U3Tl4Te3O24 (space group P213) by ML-HSE -> total (electronic + ionic) dielectric constant 12.8